Machine-learning estimates for possibly hypothetical materials.

* amorphous La/Ti-doped SiO2 (16 cation % La and 6 cation % Ti): ML-r2SCAN meta-GGA (remark: a learned potential made the glass) predicted band gap including tail states 3.77 eV